Machine-learning estimates, not calculations

estimated r2SCAN+rVV10 gives Im-3m Fe(100) on Fm-3m NaBr(100) (remark: this method failed a lab check: work of separation) a work of separation (WoS) of 0.41 J/m^2.

estimated r2SCAN+rVV10 gives R-3m B6P(10-11) on Fddd Ag2SeO4(011) a work of separation (WoS) of 2.28 J/m^2.

estimated r2SCAN+rVV10 gives the Ni3C(01-12)/Ag2SO4(001) interface (remark: this method failed a lab check: work of separation) a work of separation (WoS) of 1.72 J/m^2.

estimated r2SCAN+rVV10 predicts that the LaNi2(110)/Sb2Se3(100) interface (remark: this method failed a lab check: work of separation) has a work of separation (WoS) of 2.14 J/m^2.

estimated r2SCAN+rVV10 gives the YAg(110)/DyH2(110) interface a work of separation (WoS) of 1.8 J/m^2.

estimated r2SCAN+rVV10 predicts that the DyH2(111)/TbMg(111) interface has a work of separation (WoS) of 1.39 J/m^2.

estimated r2SCAN+rVV10 gives Pm-3m VIr3(110) on F-43m BeSe(110) (remark: this method failed a lab check: work of separation) a work of separation (WoS) of 2.09 J/m^2.

estimated r2SCAN+rVV10 gives the YGe3(010)/Ni3Sn4(100) interface a work of separation (WoS) of 2.73 J/m^2.

estimated r2SCAN+rVV10 predicts that the MgS(100)/BaGeO3(001) interface has a work of separation (WoS) of 0.71 J/m^2.

estimated r2SCAN+rVV10 predicts that the ErMg(111)/Nb(111) interface has a work of separation (WoS) of 3.08 J/m^2.

estimated r2SCAN+rVV10 gives the TiC(100)/Sc3InN(110) interface a work of separation (WoS) of 1.96 J/m^2.

estimated r2SCAN+rVV10 predicts that Cmcm VB(111) on C2/m CuAl(11-2) has a work of separation (WoS) of 3.34 J/m^2.